Machine-learning estimates, not calculations

beta-Ga2O3 (C2/m), Al on Ga's site next to Mo on Ga's site by ML-estimated DFT-HSE06 => Eb ((Al_Ga–Mo_Ga) (q = 0) formed from Al_Ga (q = 0) + Mo_Ga (q = 0), > 0 is attractive) -0.01 eV
polar orthorhombic hafnium dioxide (Pca21), complex of the vanadium interstitial and a nitrogen dopant on an oxygen site by ML-predicted DFT-HSE06 => Eb ((N_O–vanadium_i) (q = -1) formed from N_O (q = -1) + vanadium_i (q = 0), > 0 is attractive) 0.33 eV
wurtzite aluminium nitride (P63mc), N_i-Mg_Al associate by ML-DFT-HSE06 => Eb (neutral defects, > 0 is attractive) 2.57 eV
rutile stannic oxide (P42/mnm), Ni_Sn-Al_Sn associate by ML-estimated DFT-HSE06 => Eb ((Al_Sn–Ni_Sn) (q = +1) formed from Al_Sn (q = +1) + Ni_Sn (q = 0), > 0 is attractive) 0.75 eV
zircon-type hafnium orthosilicate, Mg_Si-B_Si associate by ML-DFT-HSE06 => Eb ((B_Si–Mg_Si) (q = -2) formed from B_Si (q = -1) + Mg_Si (q = -1), > 0 is attractive) 0.39 eV
ordered Hf0.5Zr0.5O2 (Pc), Co_i-Mg_Zr associate, an ordered alloy by surrogate DFT-HSE06 => Eb (neutral defects, > 0 is attractive) 6.2 eV
c-elemental silicon, Li_i-As_Si associate by ML-DFT-HSE06 => Eb ((As_Si–Li_i) (q = +2) formed from As_Si (q = +1) + Li_i (q = +1), > 0 is attractive) -0.47 eV
4H-SiC (P63mc), O on C's site next to Pt on Si's site by ML-estimated DFT-HSE06 => Eb (EF at the VBM, > 0 is attractive) 0.64 eV
tetragonal strontium titanium oxide (I4/mcm), S_O-Al_Ti associate by estimated DFT-HSE06 => Eb (neutral defects, > 0 is attractive) 0.86 eV
cubic BAs (F-43m), Be on B's site next to interstitial F by ML-estimated DFT-HSE06 => Eb (EF at the VBM, > 0 is attractive) 1.06 eV
α-quartz silicon dioxide (P3221), Br_O-Ag_Si associate by ML-estimated DFT-HSE06 => Eb ((Ag_Si–Br_O) (q = -1) formed from Ag_Si (q = -2) + Br_O (q = +1), > 0 is attractive) 3.86 eV
zinc-blende gallium(III) arsenide (F-43m), Ni_i-Ga_As associate by ML-estimated DFT-HSE06 => Eb (EF at the CBM, > 0 is attractive) 0.47 eV